Estimated by a model fitted to DFT

When the SrAg₅(10-10)/BaMoO₄(101) interface is calculated with ML-estimated r2SCAN+rVV10 (remark: this method failed a lab check: work of separation), the work of separation W_sep is 0.84 J m⁻². When the Nb₃Al₂C(100)/YNi₂(100) interface is calculated with ML-estimated r2SCAN+rVV10, the work of separation W_sep is 3.88 J m⁻². We ran ML-estimated r2SCAN+rVV10 on P63/mmc Mo2GaC(0001) on P6/mmm YCu5(10-10) and found that its work of separation W_sep is 3.68 J m⁻². When the SrMg₂As₂(0001)/hexagonal Si₃N₄(10-10) interface is calculated with ML-estimated r2SCAN+rVV10, the work of separation W_sep is 2.09 J m⁻².